crystal, symmetry, method, remark, estimated bandgap [eV]
BrCl2Cu2Rb, "P21/m, monoclinic", ML-DFT-HSE06, -, 3.41
Rb3CaZn2F9, P-3m1, ML-DFT-HSE06, -, 7.33
GaS4ScZn, "Pnma, orthorhombic", ML-DFT-HSE06, -, 2.83
Co2GePd8, "C2/m, monoclinic", ML-DFT-HSE06, -, 0.00
Tb3Ta6Ti8N11, P-42m, ML-DFT-HSE06, 4f levels left out, 0.00
La4O21Y6Zn6, "Fdd2, orthorhombic", ML-DFT-HSE06, -, 4.08
Sb2SnTe4, "Fd-3m, cubic", ML-HSEsol, -, 0.26
AlH12IrY2, "R-3, rhombohedral", ML-DFT-HSE06, -, 3.61
Au4B2HfMgS8, "C2/m, monoclinic", ML-DFT-HSE06, -, 1.59
GaLiO3Sr, "Cc, monoclinic", ML-DFT-HSE06, -, 5.02
Mg3PN, Pnma, ML-DFT-HSE06, -, 2.42
KO8Rb3, "I-42m, tetragonal", ML-DFT-HSE06, -, 2.40
Zn3(NO3)2, R-3c, ML-DFT-HSE06, -, 4.30
Y2Co6Os2C3, Pmmn, ML-DFT-HSE06, -, 0.00
LiScTe2, "R-3m, rhombohedral", ML-DFT-HSE06, -, 1.14
CdF6SnTl2, "P42/mmc, tetragonal", ML-DFT-HSE06, -, 3.33
Ag4CuGe2S7, "Cc, monoclinic", ML-DD-r²SCANH with spin-orbit coupling, -, 0.91
In3O8SmW, "R-3, rhombohedral", ML-DFT-HSE06, 4f levels left out, 1.06
Ag5O4Sb, "C2/m, monoclinic", ML-DFT-HSE06, -, 0.00
BaIn10LaO19, "P21/c, monoclinic", ML-GW (G0W0@r²SCAN), -, 1.69
CsCuIn2Se4, "C2/m, monoclinic", ML-DFT-HSE06, -, 1.78
AlBaO3, "Pnnm, orthorhombic", ML-DFT-HSE06, -, 4.13
RbSc5Nb3F28, P2221, ML-DFT-HSE06, -, 1.77
NpTa2Cr2SeS8, Cmmm, ML-DFT-HSE06, -, 0.05